According to ML-r²SCAN+rVV10 with HSE06 band edges, O replacing P (OP) in AgP15 [P-1] (remark: further charges may be stable) has a transition level above valence band (0/-1) of 1.08 eV.
According to ML-HSE06 + spin-orbit coupling, the interface of In0.125Al0.5625Ga0.3125N with AlN, strained to ZnO (0001) (remark: this method failed a lab check) has an electron barrier from the first layer into the second of 1.06 eV.
At the ML-r²SCAN+rVV10 level, amorphous La55W45 oxynitride with 23% N (remark: a learned potential made the glass) shows a Young's modulus of 69 GPa.
According to ML-r²SCAN+rVV10 with HSE06 band edges, SnSe(111) (Cmcm) deposited on BaSi2O5(100) (Pnma), lattice match 2 has a valence offset (film less substrate) of 3.37 eV.
At the ML-r²SCAN+rVV10 with HSE06 band edges level, TaSe2/1L WSe2 (remark: this method failed a lab check) shows an electron barrier of 1.82 eV.
At the ML-r2SCAN meta-GGA level, In2AlP3 [P3m1] shows an electronic permittivity of 8.8.
At the ML-r2SCAN meta-GGA level, Mg2(AsO4)F [C2/c] shows a mean electron mass of 0.48 m_e.
At the ML-r²SCAN on a learned potential's paths level, diffusion of interstitial Cu in Mg4ScCr2GaCu5 [P2] (path: the easiest) shows a migration barrier of 0.26 eV.
At the ML-r²SCAN+rVV10 level, R-3m Y2C(0001) on P4/mbm Nb3Si2(100) (remark: this method failed a lab check) shows a work of separation of 2.63 J/m².
According to ML-r2SCAN meta-GGA, Mg14AgSn [P42/nmc] has an estimated band gap of 0.00 eV.
At the ML-r²SCAN+rVV10 level, Cu(110)/1L WSe2 shows a unrelaxed work of separation of 0.89 J/m².
At the ML-r2SCAN meta-GGA level, Y18Mo8HgBi4 [P4/mmm] shows an energy of formation of -0.28 eV/atom.
According to ML-r2SCAN meta-GGA, Sc6BiIrO8 [Pm-3m] has a bulk modulus of 164 GPa.
According to ML-r²SCAN+rVV10, amorphous P74B17Al9 oxide (remark: a learned potential made the glass) has a Young's modulus of 52.7 GPa.
At the ML model of a learned potential level, amorphous Al29.9Si5.4Ti3.1O61.7 shows a density of 2.89 g/cm³.
According to ML-HSE06 hybrid DFT, O vacancy in Sr2Mg(BO3)2 [R-3m] (remark: further charges may be stable) has a transition level above valence band (+1/0) of 3.31 eV.